# Values estimated by a neural network for possibly hypothetical materials (not simulated directly)

AgZn2InSb4 (space group #7) by ML-DFT (r2SCAN) -> bulk elastic modulus 52 GPa
Al3InP4Se8S8 (space group P222), at 300 K by ML-DFT (r2SCAN) -> lattice thermal conductivity κ_l in the absence of isotopic disorder 0.98 W/m-K
PbTiO3/LaAlO3, strained to LSAT (001) by an ML model of a dielectric-dependent hybrid with spin–orbit coupling (remark: this method failed a lab check) -> conduction band offset E_c(second layer) − E_c(first layer) 1.93 eV
LuTaO4 (space group #15), Zr substitutional on Lu (Zr_{Lu}) by ML-hybrid DFT (HSE06) (remark: further charges may be stable) -> (+/0) charge transition level above the VBM 4.96 eV
TaNbIr8 (space group Amm2) by ML-DFT (r2SCAN) -> bulk elastic modulus 344 GPa
AlxGa1−xAs (x = 0.375)/Ge, strained to GaAs (001) by ML-HSE06 with spin–orbit coupling (remark: this method failed a lab check) -> conduction band offset E_c(second layer) − E_c(first layer) -0.25 eV
ZnSb2O4 (space group P42/m) by ML-r²SCAN+U -> bulk elastic modulus 42.5 GPa
BeO (0001)A [P63mc] with a PdCoO2 (0001) [R-3m] overlayer by ML-r²SCAN+rVV10 (remark: this method failed a lab check) -> interfacial work of separation 2.44 J m⁻²